Formula  Symmetry  Case  Functional  Remark  Result
Tl3AsO3  C2/m  -  ML-HSE  -  predicted minimum vertical gap between the valence and conduction bands 2.06 eV
CaNi₂O₃  P3̄m1, No. 164  -  ML-r²SCAN+U  -  predicted minimum vertical gap between the valence and conduction bands 3.72 eV
Ca₂La₇CuAu₃  P3̄m1, No. 164  -  ML-r²SCAN  -  K 34 GPa
SrAcAgSe₃  Cmcm, No. 63  -  ML-r²SCAN+rVV10  -  splitting between the lowest and second-lowest conduction bands 0.27 eV
Au₂AsZn  P4/mmm, No. 123  -  ML-r²SCAN  -  C66 18.6 GPa
Sr₆SnNb₄O₁₈  R3̄m, No. 166  -  ML-r²SCAN  -  effective LO phonon energy ħω_LO 65.2 meV
Na₂O₂H₂SF₄  Cmc2₁, No. 36  -  ML-r²SCAN  -  cohesive energy (E_coh) 3.76 eV/atom
La₁₀Zn₅Ag₃Au₂  P2₁/m, No. 11  -  ML-r²SCAN  -  universal elastic anisotropy (AU) 0.58
Ca2VSbO6  P21/c  (10-1) surface  ML-r²SCAN+U  -  predicted surface gap 1.04 eV
AlIn₇Sb₆P₂  R3m, No. 160  Sb(Al), in the growth that favours it most  ML-r²SCAN+rVV10 with HSE06 band edges  further charges may be stable  formation energy (charge +1, Fermi level at VBM) 1.04 eV
Cs₄TeSO₂F₈  C2, No. 5  -  ML-HSE  -  predicted minimum vertical gap between the valence and conduction bands 5.33 eV
Ra₂BaNiO₄  P4/nmm, No. 129  -  ML-r²SCAN+U  -  longitudinal sound velocity vL 3.99 km s⁻¹